Estimates from a network trained on simulations:

Compound  Space group  System  Method  Remark  Result
Y₂Sc₂SeS₃  P3m1, no. 156  -  ML-r2SCAN+rVV10  -  formation energy -2.17 eV/atom
SrGaTaO₅  C2/c, no. 15  Ti incorporated on the Ta sublattice, defect formation energy minimized over growth conditions  ML-r2SCAN with HSE06 band edges  further charges may be stable  formation energy with Fermi level in mid gap 0.43 eV